trigonal AcAlN2 (space group P3121) was studied in ML-HSE06, where its predicted direct band gap equals 3.62 eV.

Within ML-r2SCAN, YbMn6Ga4 (space group P-3m1) is found to have a cohesive energy including spin-orbit coupling of 3.24 eV per atom.

Within ML-r2SCAN, monoclinic Sc3Ga6Fe5Rh10 (space group C2/m) is found to have an electronic DOS at the Fermi energy of 0.388 per eV per atom.

orthorhombic RbNaTe (space group Imm2) was studied in ML-r²SCAN+rVV10 shifted to the HSE06 gap, where its refractive index n (λ → ∞) equals 2.02.

tetragonal HfAl2Sn (space group I4/mmm) was studied in ML-r2SCAN (remark: probably metallic, and in good metals electrons carry most of the heat), where its κL,min equals 0.823 W/(m·K).

Within ML-r²SCAN+rVV10, MgMnGa4S8 (space group P-4) is found to have an average sound velocity of 3.01 km/s.

Within ML-r2SCAN, Ir3Se (space group P42/n) is found to have a K of 201 GPa.

Within ML-r2SCAN, tetragonal Mg3Zr4Fe13B16 (space group P4/mmm) is found to have a resistivity × MFP, worst axis of 84 ×10⁻¹⁶ Ω m².

monoclinic Hf2W6CoAl (space group P2/m) was studied in ML-r2SCAN, where its highest magnetic moment on any atom equals 1.36 μB.

orthorhombic Ca3Al5Si4P2Pt16 (space group Cmmm) was studied in ML-r2SCAN, where its ε2 at 1 eV excluding the intraband (Drude) term equals 29.4.

Within ML-r²SCAN shifted to the HSE06 gap + SOC, olivine-type sodium lutetium germanate is found to have an ideal solar conversion efficiency of a 0.5 micron thick PV cell without phonon-assisted absorption of 0.0 %.

Within ML-r²SCAN+rVV10, orthorhombic WO2F2 (tungsten difluoride dioxide) (space group Cmcm) is found to have a Debye temperature of 355 K.

monoclinic La2PdMg (space group P21/m) was studied in ML-r2SCAN, where its speed of sound (transverse waves) equals 1.54 km/s.

triclinic SrZnCr3Pt4 (space group P-1) was studied in ML-r2SCAN, where its spin polarisation P(EF) equals 4 %.

Within ML-r²SCAN+rVV10 and r²SCAN, tetragonal ordered Hg0.5Zn0.5SnP2 (space group I-4) is found to have a largest shear piezoelectric modulus d of 2.21 pC/N.

Within ML-r²SCAN and HSE06, monoclinic CrBiF4 (space group C2/m) is found to have a total infrared intensity of 2428 km/mol.

rhombohedral HfZr2VZn8 (space group R3m) was studied in ML-r2SCAN, where its bandgap calculated with spin–orbit coupling (SOC) equals 0.00 eV.

Within ML-r2SCAN, SrHfPtGa2 (space group P4/nmm) is found to have an ε2 at 1.25 eV excluding the intraband (Drude) term of 22.9.

Within ML-r2SCAN, TiCuSi (space group I4/mmm) is found to have a DOS(EF) of 0.373 per eV per atom.

hexagonal Sr4AgAu (space group P63/m) was studied in ML-r2SCAN, where its Poisson ratio equals 0.326.

tetragonal K3Fe7H21 (space group P4/mnc) was studied in ML-r2SCAN, where its saturation magnetization equals 0.020 T.

Within ML-r2SCAN, triclinic LiTaRuO5 (space group P-1) is found to have a lattice contribution to the permittivity ε_latt of 19.7.

orthorhombic Na2CoGaF7 (space group Imma) was studied in ML-r²SCAN+U, where its band gap pressure coefficient equals 4 meV/GPa.

Within ML-r2SCAN, orthorhombic Ta5Rh6Si (space group Immm) is found to have a D(EF) with spin-orbit interaction of 0.532 per eV per atom.